Machine-learning estimates for possibly hypothetical materials (not first-principles results):

At the ML-HSE06 level, bismuth indium sulfide (BiInS2) in No. 166 shows a predicted electronic band gap of 0.00 eV.

At the ML-r2SCAN level, a neutral As vacancy in LaCuOAs in P4/nmm (As-rich) shows a defect formation enthalpy ΔHf of 1.22 eV.

According to ML-r2SCAN, ordered K0.5Na0.5OH in No. 140 has a ΔHf of -1.42 eV/atom.

At the ML-r2SCAN+U level, calcium vanadium oxide (Ca2VO3) in No. 12 shows a predicted electronic band gap of 2.61 eV.

According to ML-r2SCAN+U, Cr2 Ge1 O5 in No. 76 has a valence-band hole effective mass of 10.7 m0.

According to ML-HSE06+SOC, the GaSb–In0.25Al0.75As heterointerface grown on In0.75Al0.25As(001) (remark: this method failed a lab check) has a barrier height for electrons going from the first layer to the second layer of -0.10 eV.

At the ML-PBEsol level, the Ce-Be-Ir-Pt compound Ce2Be4Ir3Pt3 in No. 180 shows a room-temperature resistivity of 55 μΩ cm.

According to ML-r2SCAN, the Ca-Pt-Zn compound Ca2Pt4Zn5 in No. 69 has a ΔHf of -0.69 eV/atom.